Surrogate-model predictions

| Compound | Space group | System | Theory | Remark | Result |
|---|---|---|---|---|---|
| C | Fd-3m | C_i-O_i complex | estimated HSE | shallow levels aren't counted | donor level (0/+) above Ev 1.23 eV |
| zinc telluride ZnTe | - | diffusion of interstitial chromium, q=+1 | surrogate r²SCAN | - | migration barrier 0.51 eV |
| 4H-SiC | - | migration of the N_Si–v_Si pair, q=0 | ML-estimated HSE | - | migration barrier 7.11 eV |
| ordered zinc-blende In0.5Ga0.5As | - | migration of the F_As–v_As pair, q=+3 | estimated r²SCAN | - | migration barrier 2.13 eV |
| β-Si3N4 | - | Mn_Si-Zr_Si complex | ML-predicted HSE | - | binding energy (energy cost of separating the pair) for neutral defects 0.28 eV |
| tetragonal ZrO2 | - | diffusion of interstitial tungsten, q=+2 | surrogate r²SCAN | - | migration barrier 2.22 eV |
| bixbyite Y2O3 | - | Ge_Y-Mn_i complex | ML-HSE | shallow levels aren't counted | double acceptor level (2−/−) above Ev 4.87 eV |
| indium gallium zinc oxide InGaZnO4 | P2/m | Na_In-v_In complex, ordered alloy structure | ML-HSE | - | binding energy (energy cost of separating the pair) for (Na_In-v_In)⁰ formed from Na_In⁰ + v_In⁰ 1.47 eV |
| theta-Al2O3 | - | pair made of arsenic substituting for oxygen and the vanadium interstitial | ML-estimated HSE | shallow levels aren't counted | acceptor level (−/0) above Ev 5.77 eV |
| hexagonal boron nitride | - | Cu substituting for B complexed with a B vacancy defect | surrogate HSE | shallow levels aren't counted | acceptor level (−/0) above Ev 1.85 eV |
| HfZrO4 | Pc | Al on Hf's site next to a vacancy of Hf, an ordered alloy | estimated HSE | shallow levels aren't counted | acceptor level (−/0) above Ev 1.22 eV |
| aluminum nitride AlN | - | Nb_Al-v_N complex | ML-estimated HSE | - | binding energy (energy cost of separating the pair) for (Nb_Al-v_N)⁺ formed from Nb_Al⁰ + v_N⁺ 1.7 eV |
| rhombohedral AlLaO3 | R-3c | Be_Al-Sn_La complex | estimated HSE | - | binding energy (energy cost of separating the pair) for (Be_Al-Sn_La)²⁺ formed from Be_Al⁺ + Sn_La⁺ 0.38 eV |
| gallium nitride GaN | - | Be_i-Fe_i complex | ML-predicted HSE | shallow levels aren't counted | double donor level (+/2+) above Ev 3.08 eV |
| indium phosphide InP | - | diffusion of interstitial ruthenium, q=+4 | ML-predicted r²SCAN | - | migration barrier 1.84 eV |
| β-Ga2O3 | C2/m | Sn on Ga's site next to interstitial Cl | ML-HSE | shallow levels aren't counted | donor level (0/+) above Ev 3 eV |
| Si | - | C_i-Mn_i complex | ML-estimated HSE | - | binding energy (energy cost of separating the pair) for Fermi level in the middle of the gap 2.13 eV |
| gallium phosphide GaP | - | Al_Ga-Zn_Ga complex | ML-predicted HSE | - | binding energy (energy cost of separating the pair) for (Al_Ga-Zn_Ga)⁻ formed from Al_Ga⁰ + Zn_Ga⁻ 0.01 eV |
| Si2N2O | Cmc2_1 | F_N-Li_i complex | surrogate HSE | - | binding energy (energy cost of separating the pair) for (F_N-Li_i)³⁺ formed from F_N²⁺ + Li_i⁺ -1.41 eV |
| bulk 2H-MoS2 | - | diffusion of interstitial hydrogen, q=-1 | surrogate HSE | - | migration barrier 0.74 eV |
| m-HfO2 | - | Ta_Hf-Be_i complex | surrogate HSE | - | binding energy (energy cost of separating the pair) for (Ta_Hf-Be_i)²⁻ formed from Ta_Hf⁻ + Be_i⁻ 0.37 eV |
| SrTiO3 | I4/mcm | Te migration by the vacancy mechanism, tetragonal, on O's site, paired with a vacancy of O, charge +2 | ML-predicted HSE | - | migration barrier 1.42 eV |
| c-In2O3 | - | Li_In-Sb_In complex | surrogate HSE | shallow levels aren't counted | double donor level (+/2+) above Ev 0.41 eV |
| zinc-blende Si0.5Ge0.5 | - | F_i-N_i complex, ordered alloy structure | ML-predicted HSE | shallow levels aren't counted | transition level (2−/0) above Ev 0.98 eV |